Provenance: each value below was estimated by a machine-learned model emulating the named method, and none was calculated or measured. Some random noise has been added.

In the case of a film of Co(0001) on rhombohedral oxyfluoride-structured YOF(0001) with oxygen at a coverage of 0.14 ML at the interface (remark: not checked against measurements), the relaxed work of separation from estimated DFT (r2SCAN) is 0.6 J m⁻².
The estimated r2SCAN+rVV10 prediction for the relaxed separation work (lower of the values for leaving the impurity on the film or on the substrate) of an interface holding carbon at a coverage of 0.88 ML between TiAl(101) and rock salt-structured LiCl(110) (remark: this method failed a lab check: a work of adhesion's change between two substrates) is about 0.6 J m⁻².
Method: estimated DFT (r2SCAN); property: relaxed work of separation; structure: the Au(111)/Ti-terminated 211 MAX-structured Ti2SC(0001) stack with 6.5e14 fluorine atoms per square centimetre between the layers (remark: not checked against measurements); value: about 1.0 J m⁻².
Entry for the interface between Cr(110) and rock salt-structured MgO(110) containing chlorine at a dose of 1.1e15 cm^-2 (remark: not checked against measurements): estimated DFT (r2SCAN) relaxed separation work (lower of the values for leaving the impurity on the film or on the substrate) = about 0.41 J m⁻².
The table lists the estimated r2SCAN+rVV10 work of adhesion (energy per area to part the interface into relaxed surfaces, leaving the impurity where the energy is lower) for MnP-structured NiSi(011) covered first with fluorine at an areal density of 7.6 nm^-2 and then with Bi(0001) (remark: this method has passed no lab check, and failed one on pairs that react) as 0.63 J m⁻².
For reference, the estimated DFT (r2SCAN) relaxed work of adhesion for the Pd(111)/sinoite-structured Si2N2O(110) boundary decorated with 1.2e15 atoms/cm² of sulfur (remark: not checked against measurements) is 0.9 J m⁻².
The estimated DFT (r2SCAN) prediction for the relaxed work of adhesion of Au(111) deposited over 3.3e14 atoms/cm² of magnesium on tungsten carbide-structured MoC(10-10) (remark: not checked against measurements) is about 1.2 J m⁻².
Result for the Ta(110)/TiSi2(010) (C54 type) interface after the addition of hydrogen at 5.9 atoms per nm² (remark: not checked against measurements), estimated DFT (r2SCAN) level, work of adhesion (energy per area to part the interface into relaxed surfaces, leaving the impurity where the energy is lower): 3.6 J m⁻².
The relaxed work of separation (impurity left on the energetically preferred surface) obtained with estimated DFT (r2SCAN) for the Sb(0001)/C40-structured TaSi2(10-11) junction incorporating hydrogen at 1.80 monolayer coverage (remark: not checked against measurements) is 0.1 J m⁻².
